Estimates for ideal, clean interfaces

TbPO4(100)/GeSe(100) interface by ML-predicted r2SCAN+rVV10 → work per unit area to separate the interface into two free surfaces 0.34 J/m2
ThNi2(10-11)/LiO(0001) interface by ML-predicted r2SCAN+rVV10 (remark: this method failed a lab check: work of separation) → work per unit area to separate the interface into two free surfaces 5.33 J/m2
tetragonal YSi2(001)/ZnAs2(100) interface by ML-predicted r2SCAN+rVV10 (remark: this method failed a lab check: work of separation) → work per unit area to separate the interface into two free surfaces 0.93 J/m2
ZrGe(001)/LiPb(11-20) interface by ML-predicted r2SCAN+rVV10 → work per unit area to separate the interface into two free surfaces 1.21 J/m2
Im-3m Mo(111) on R-3m RbLaO2(10-14) by ML-predicted r2SCAN+rVV10 (remark: this method failed a lab check: work of separation) → work per unit area to separate the interface into two free surfaces 1.28 J/m2
Pb(111) coating on HfO2(101) (tetragonal zirconia type) by ML-predicted r2SCAN+rVV10 (remark: this method failed a lab check: a work of adhesion's change between two substrates) → reversible work per unit area to separate the interface into two free surfaces 0.47 J/m2
TbHg(111)/Cu(110) interface by ML-predicted r2SCAN+rVV10 → work per unit area to separate the interface into two free surfaces 2.68 J/m2
Ti5Si3(10-10)/Mn5Ge3(10-10) interface by ML-predicted r2SCAN+rVV10 → work per unit area to separate the interface into two free surfaces 3.95 J/m2
PdSi(101)/Cu(111) interface by ML-predicted r2SCAN+rVV10 → work per unit area to separate the interface into two free surfaces 2.78 J/m2
ZrIr3(100)/GaP(110) interface by ML-predicted r2SCAN+rVV10 (remark: this method failed a lab check: work of separation) → work per unit area to separate the interface into two free surfaces 4.04 J/m2
TaC(100)/NbRh3(100) interface by ML-predicted r2SCAN+rVV10 → work per unit area to separate the interface into two free surfaces 3.33 J/m2
I4/mmm HfH2(101) on I4/mcm Ba3SiO5(110) by ML-predicted r2SCAN+rVV10 (remark: this method failed a lab check: work of separation) → work per unit area to separate the interface into two free surfaces 1.41 J/m2
ThS2(100)/Rh2S3(100) interface by ML-predicted r2SCAN+rVV10 → work per unit area to separate the interface into two free surfaces 0.68 J/m2
NbAs(001)/In(001) interface by ML-predicted r2SCAN+rVV10 → work per unit area to separate the interface into two free surfaces 2.76 J/m2
TiAlN2(110) [rock salt (100)]/CoB(110) interface by ML-predicted r2SCAN+rVV10 → work per unit area to separate the interface into two free surfaces 2.73 J/m2
Pnnm PtGe2(101) on Fm-3m CoSi2(111) by ML-predicted r2SCAN+rVV10 → work per unit area to separate the interface into two free surfaces 2.38 J/m2
Ta2C(0001)/cubic GaN(111)A interface by ML-predicted r2SCAN+rVV10 (remark: this method failed a lab check: work of separation) → work per unit area to separate the interface into two free surfaces 5.3 J/m2
Sc2O2S(0001)/cubic HfO2(111) interface by ML-predicted r2SCAN+rVV10 → work per unit area to separate the interface into two free surfaces 2.53 J/m2
I4/mcm Nb5Si3(101) on P63/mmc Zr3Al3C5(0001) by ML-predicted r2SCAN+rVV10 → work per unit area to separate the interface into two free surfaces 2.82 J/m2
Cu3Au(111) on Al2O3(100) (β-gallia structure) by ML-predicted r2SCAN+rVV10 (remark: this method failed a lab check: a work of adhesion's change between two substrates) → reversible work per unit area to separate the interface into two free surfaces 0.61 J/m2
I4/mmm Ba2ZrO4(001) on Cmcm BaZnOS(010) by ML-predicted r2SCAN+rVV10 → work per unit area to separate the interface into two free surfaces 0.4 J/m2
P213 PtAl(111) on P-3m1 Nd2O2Se(0001) by ML-predicted r2SCAN+rVV10 (remark: this method failed a lab check: work of separation) → work per unit area to separate the interface into two free surfaces 1.77 J/m2
TiAl3(001)/Pd20Te7(01-12) interface by ML-predicted r2SCAN+rVV10 → work per unit area to separate the interface into two free surfaces 3.68 J/m2
LiGa(111)/MoN(11-20) interface by ML-predicted r2SCAN+rVV10 → work per unit area to separate the interface into two free surfaces 2.28 J/m2
Ni2Si(001)/Cr(110) interface by ML-predicted r2SCAN+rVV10 → work per unit area to separate the interface into two free surfaces 4.24 J/m2
Mg(0001) coating on B-terminated aluminium diboride-type MgB2(10−14) by ML-predicted r2SCAN+rVV10 (remark: this method has passed no lab check, and failed one on pairs that react) → reversible work per unit area to separate the interface into two free surfaces 1.58 J/m2
Sn(100) coating on rock salt-type NaF(110) by ML-predicted r2SCAN+rVV10 (remark: this method failed a lab check: a work of adhesion's change between two substrates) → reversible work per unit area to separate the interface into two free surfaces 0.37 J/m2
VN(100)/TiW(110) [bcc (110)] interface by ML-predicted r2SCAN+rVV10 → work per unit area to separate the interface into two free surfaces 3.81 J/m2
NbB(010)/bcc W(110) interface by ML-predicted r2SCAN+rVV10 → work per unit area to separate the interface into two free surfaces 5.12 J/m2
TaN(10-10) (P-6m2)/Cs(111) interface by ML-predicted r2SCAN+rVV10 → work per unit area to separate the interface into two free surfaces 0.9 J/m2
Mo2N(001)/MgF2(100) interface by ML-predicted r2SCAN+rVV10 (remark: this method failed a lab check: work of separation) → work per unit area to separate the interface into two free surfaces 0.94 J/m2
Bi2O2S(021)/PbSe(111) interface by ML-predicted r2SCAN+rVV10 → work per unit area to separate the interface into two free surfaces 0.38 J/m2